crystal; symmetry; functional; remark; result
Na0.5K0.5NbO3–Ca0.5Sr0.5HfO3 heterointerface grown on PbHfO3(001); -; an ML model of a dielectric-dependent hybrid+SOC; this method failed a lab check; conduction band offset E_c(Sr0.5Ca0.5HfO3) − E_c(K0.5Na0.5NbO3) 2.95 eV
trigonal Ta2N(0001)/monoclinic Sc2Si2O7(010) Schottky contact; -; ML-r²SCAN+rVV10 with HSE06 band edges; this method failed a lab check; n-type Schottky barrier 1.65 eV
PbTi0.5Zr0.5O3–Pb0.5Sr0.5SnO3 heterointerface grown on Ba0.5Pb0.5Hf0.75Sn0.25O3(001); -; an ML model of a dielectric-dependent hybrid+SOC; this method failed a lab check; valence band offset E_v(PbZr0.5Ti0.5O3) − E_v(Sr0.5Pb0.5SnO3) 0.50 eV
Sr8Ga3CuPd7Au21; #6; ML-r²SCAN; -; unscreened plasma frequency 3.49 eV
V5Co4; P41212; ML-r²SCAN, quasi-harmonic to first order; -; mean linear thermal expansion coefficient at room temperature from r2SCAN 8.7 ×10⁻⁶ K⁻¹
BaC2(110); #10; ML-r²SCAN; -; surface energy 0.39 J m⁻²
HfMo6O20; #2; ML-r²SCAN; without LO-TO splitting; highest Γ-point phonon frequency 1041 cm^-1
a-InBZnGaOx (In:B:Zn:Ga = 31:30:22:17); -; ML-r²SCAN+rVV10; a learned potential made the glass; energy of formation -2.03 eV per atom